Machine-learning estimates, not calculations

We ran ML-HSE06 on the first-neighbour pair formed by B on the C sublattice and Zn occupying one Si site in 4H-SiC in P63mc and found that its reaction energy gain for B_C(0) + Zn_Si(-1) → B_C–Zn_Si(-1) is 1.42 eV.
When a nearest-neighbor pair of interstitial oxygen and substitutional beryllium on the hafnium sublattice in HfO2 in Pca21 is calculated with ML-estimated HSE06, the energy gain upon Be_Hf(+1) + O_i(0) → Be_Hf–O_i(+1) is 2.06 eV.
We ran surrogate HSE06 on interstitial Li next to an O interstitial in wurtzite GaN and found that its binding energy (Fermi level at mid-gap) is 0.55 eV.